ML-HSE06 + spin-orbit coupling gives the interface of Al0.875Ga0.125As0.8125P0.1875 with In0.1875Al0.8125As0.4375Sb0.5625 on GaAs(110) (remark: this method failed a lab check) a band offset VBM(Al0.875Ga0.125As0.8125P0.1875) − VBM(In0.1875Al0.8125As0.4375Sb0.5625) of -1.07 eV.

ML-r2SCAN+rVV10 predicts that amorphous Si73Mo27 oxide (remark: a learned potential made the glass) has a formation energy per atom of -2.76 eV atom⁻¹.

ML-HSE06 predicts that Na5MgPS4F4 in C2/c, No. 15 has an electronic contribution to the dielectric constant of 2.90.

ML-r2SCAN+rVV10 predicts that a (2 1 1)-oriented surface of Na2MnSe2 in Ibam, No. 72 has a surface energy of 0.51 J/m^2.

ML-r2SCAN+rVV10 with HSE06 band edges predicts that the Ba3As14(010)/Ca4P2O(001) interface, coincidence cell 2 has a band offset VBM(Ba3As14) − VBM(Ca4P2O) of -0.48 eV.

ML-r2SCAN predicts that Zr2Mn7Al3Fe6 in P3_221, No. 154 has a G of 67 GPa.

ML-HSE06 + spin-orbit coupling gives the interface of AlxGa1−xSb (x = 0.625) with InxAl1−xSb (x = 0.125) on GaSb(001) (remark: this method failed a lab check) a band offset VBM(Al0.625Ga0.375Sb) − VBM(In0.125Al0.875Sb) of 0.06 eV.

ML-r2SCAN predicts that Ni3Nb on an amorphous ZrO2 substrate (remark: a learned potential made the glass; this method failed a lab check) has an effective metal work function of 4.23 eV.

ML-HSE06 + spin-orbit coupling predicts that GaAs0.0625Sb0.9375/In0.0625Al0.9375Sb on InAs(001) (remark: this method failed a lab check) has a band offset VBM(GaAs0.0625Sb0.9375) − VBM(In0.0625Al0.9375Sb) of 0.36 eV.

ML-HSE06 gives AcScO2S in P4mm, No. 99 an electronic contribution to the dielectric constant of 4.40.

ML-r2SCAN gives a (11-20)-oriented surface of Y3CoGaS7 in P6_3, No. 173 (from the bulk band edges) an ionization energy of 4.36 eV.

ML-r2SCAN+rVV10 predicts that GaSnCl3 in R-3, No. 148 has an effective mass (holes) of 2.30 mₑ.

ML-r2SCAN predicts that a (2 2 -1)-oriented surface of Mg3Mn2N4 in P2/m, No. 10 has an electron work function of 3.60 eV.

ML-r2SCAN+rVV10 predicts that amorphous SiO2–P2O5–ZrO2 (57.6 mol% SiO2, 17.6 mol% P2O5, 24.7 mol% ZrO2) (remark: a learned potential made the glass) has a mass density of 2.85 g/cc.

ML-HSE06, on the structure from r2SCAN gives KCuGdWO6 in F-43m, No. 216 an ε∞ (HSE06) of 4.64.

ML-r2SCAN predicts that the (102) surface of BaNd2MgO5 in I4/mcm (from the bulk band edges) (remark: 4f levels left out) has an ionization energy of 4.55 eV.

ML-HSE06 + spin-orbit coupling gives In0.3125Ga0.6875As0.75Sb0.25/In0.875Al0.125As on In0.375Ga0.625As(001) (remark: this method failed a lab check) a band offset VBM(In0.3125Ga0.6875As0.75Sb0.25) − VBM(In0.875Al0.125As) of 0.25 eV.

ML-r2SCAN predicts that Mg3Zn2N in P4132 has a ΔEf of -0.34 eV atom⁻¹.

ML-HSE06 on a learned potential's paths predicts that V_Mg migration in ordered Mg0.5Hg0.5Te in Pmc2_1, No. 26 (ion charge: 2, path: the easiest) has an activation energy for migration of 0.80 eV.

ML-r2SCAN gives LaGa3O6 in Cmc2_1, No. 36 an electronic contribution to the dielectric constant of 3.75.

an ML model of the study of adsorption in HSE06+D4 (starting from r2SCAN's structures) gives a (2 0 1)-oriented surface of BaYZn2Ni2 in C2/m, No. 12 an energy of adsorption of oxygen from D4-corrected HSE06 of -1.92 eV.

ML-r2SCAN gives a (1 0 1)-oriented surface of FeVO3 in Cmcm, No. 63 an ionization energy of 4.40 eV.

ML-HSE06 + spin-orbit coupling gives the interface of GaAs1−xPx (x = 0.5625) with AlAs1−xPx (x = 0.25) on GaP(001) (remark: this method failed a lab check) a band offset CBM(AlAs0.75P0.25) − CBM(GaAs0.4375P0.5625) of -0.56 eV.

ML-r2SCAN+rVV10 predicts that SrLa2Se4 in Fd-3m, No. 227 has an estimated bandgap energy of 2.69 eV.